Estimated by a model fitted to DFT

estimated r2SCAN+rVV10 gives a WN (10-10) (P-6m2)/Co2FeAl (111) (Fm-3m) stack a work of separation of 3.3 J/m².
estimated r2SCAN+rVV10 gives a CaSnO3 (10-14) (R-3)/SnO (001) (P4/nmm) stack a work of separation of 0.49 J/m².
estimated r2SCAN+rVV10 gives a Cr3C2 (001) (Pnma)/ScRh3 (100) (Pm-3m) stack a work of separation of 5.64 J/m².
estimated r2SCAN+rVV10 predicts that R-3 NaBiO3(0001) on Ibam SiSe2(100) has a work of separation of 0.16 J/m².
estimated r2SCAN+rVV10 predicts that a CsPbCl3 (100) (Pm-3m)/BaSrTi2O6 (110) (I4mm) [perovskite (100)] stack has a work of separation of 1.14 J/m².
estimated r2SCAN+rVV10 predicts that a FeNi (101) (P4/mmm)/PdAs2 (110) (Pa-3) stack has a work of separation of 2.47 J/m².
estimated r2SCAN+rVV10 gives an AgInSe2 (110) (I-42d)/WSe2 (0001) (P6_3/mmc) stack a work of separation of 0.23 J/m².
estimated r2SCAN+rVV10 gives C2/m CuAl(001) on Pm-3m TmMg(100) a work of separation of 3.21 J/m².
estimated r2SCAN+rVV10 gives I4/mmm Bi2O2Se(103) on P4/nmm PrOCl(001) a work of separation of 0.5 J/m².
estimated r2SCAN+rVV10 gives a FeCo (110) (Pm-3m)/ZrAl3 (001) (I4/mmm) stack a work of separation of 3.89 J/m².
estimated r2SCAN+rVV10 predicts that a ZnTiO3 (0001) (R-3)/RaF2 (111) (Fm-3m) stack has a work of separation of 1.51 J/m².
estimated r2SCAN+rVV10 gives a Nb (100) (Im-3m)/Ni3Si (100) (Pm-3m) stack a work of separation of 4.61 J/m².